Surrogate-model predictions

Formula	Theory	Remark	Work of separation [J/m²]
P6$_{3}$mc ZnS(10$\bar{1}$0) [4H polytype]/I4/mmm Dy$_{2}$O$_{2}$Te(101)	ML-r2SCAN+rVV10	-	0.91
Fm$\bar{3}$m YH$_{2}$(111)/P4/mmm CoPt(001)	ML-r2SCAN+rVV10	-	2.95
Pm$\bar{3}$m YMg(110)/P2$_{1}$3 OsSi(110)	ML-r2SCAN+rVV10	this method failed a lab check: work of separation	3.41
Pm-3m YAg(110) on P4/mbm Hf3Ge2(110)	ML-r2SCAN+rVV10	-	3.2
Pnma NaMgF$_{3}$(001)/Fm$\bar{3}$m CaF$_{2}$(110)	ML-r2SCAN+rVV10	-	0.77
Fm$\bar{3}$m Co$_{2}$FeAl(100)/P2$_{1}$3 PdGa(100)	ML-r2SCAN+rVV10	-	3.18
P4$_{2}$/mnm V$_{8}$N(100)/P2$_{1}$3 CoSi(110)	ML-r2SCAN+rVV10	-	4.71
P6$_{3}$mc Ru$_{7}$B$_{3}$(11$\bar{2}$0)/Fm$\bar{3}$m LaMg$_{3}$(111)	ML-r2SCAN+rVV10	-	3.83
I4$_{1}$/amd YSi$_{2}$(103)/P$\bar{3}$m1 Ta$_{2}$C(10$\bar{1}$0)	ML-r2SCAN+rVV10	-	3.91
Fm$\bar{3}$m ZrN(100)/P4$_{1}$2$_{1}$2 TeO$_{2}$(101)	ML-r2SCAN+rVV10	this method failed a lab check: work of separation	2.42
film of Al(001) on Al$_{2}$SiO$_{5}$(001)	ML-r2SCAN+rVV10	this method failed a lab check: a work of adhesion's change between two substrates	0.84
Pm$\bar{3}$m ZrRh$_{3}$(110)/Pm$\bar{3}$m PbTiO$_{3}$(110)	ML-r2SCAN+rVV10	this method failed a lab check: work of separation	2.82